According to ML-DD-RSH-CAM, Mn on Ta's site in Sr4Ta2O9 (P63/m) (remark: further charges may be stable) has a transition level above valence band (+1/0) of 1.15 eV. According to ML-r2SCAN with HSE06 band edges, Co on Zn's site in Zn3SeS2 (Cc) (remark: further charges may be stable) has a transition level above valence band (+1/0) of 0.18 eV. At the ML-r2SCAN with HSE06 band edges level, a Dy-on-Ba substitution (Dy_Ba) in BaZrO3 (Pm-3m, no. 221) (remark: further charges may be stable; 4f levels left out) shows a transition level above valence band (+1/0) of 4.66 eV. According to ML-r2SCAN with HSE06 band edges, S vacancy in SO2 (P212121) (remark: further charges may be stable) has a transition level above valence band (+1/0) of 0.85 eV.